ML estimates for materials that may not exist (not first-principles results):

BaLu2S4 (Cmcm) (at 300 K) was studied in ML-r2SCAN+rVV10, where its isotope-pure lattice thermal conductivity (LTC) equals 3.8 W/m-K.
a Ti3Zn electrode on a-Al2O3 was studied in ML-r²SCAN (remark: a learned potential made the glass), where its W_sep (unrelaxed) equals 2.87 J m⁻².